crystal; space group; case; functional; ionization energy [eV]
Cr4O3(AsO4)2; P-1; (1-10) surface; ML-r²SCAN; 5.6
Si5O2N2; P2_1; (101) face; ML-r²SCAN; 5.3
ZrLu2O5; P2_1/c; (011) face; ML-r2SCAN+D4; 6.3
Ag2GeTeS2; Imm2; (132) face; ML-r2SCAN+rVV10; 5.6
SrLaZnRuO6; Cm; (010) surface; ML-r²SCAN; 5.4
MgS2; Pa-3; (100) face; ML-r²SCAN; 5.9
Al2PtMn4B4O12; I-42m; (110) face; ML-r2SCAN+U; 4.7
CdO2; Pnnm; (010) face; ML-r²SCAN; 5.0
KTaMoSe4; Pmm2; (100) surface; ML-r2SCAN+rVV10; 2.3
MgSr2Si2O7; P4_2/mnm; (001) face; ML-r²SCAN; 3.7
BiCO3F; P-62m; (10-10) face; ML-r2SCAN+U+rVV10; 6.9
NbMg6K4SiO12; Cm; (22-1) face; ML-r²SCAN; 2.0